{"compound": "TiRuIrAl", "space_group": "Pmma", "method": "ML-r2SCAN meta-GGA", "modulus of rigidity (G) [GPa]": 142}
{"compound": "Mn2Mo(100) surface", "space_group": "Cmcm", "method": "ML-r2SCAN meta-GGA", "vacuum work function [eV]": 4.01}
{"compound": "stack with a mixed oxide of tantalum (50%) and samarium (50%) between amorphous SiO2 and amorphous HfO2", "method": "ML-r2SCAN meta-GGA", "remark": "a learned potential made the glass; this method failed a lab check; the HfO2 is largely crystalline", "threshold voltage shift ΔV_th [V]": -0.245}
{"compound": "C5H9N2O8Y", "space_group": "C2221", "method": "ML-r2SCAN+rVV10", "conduction-band effective mass [m₀]": 7.4}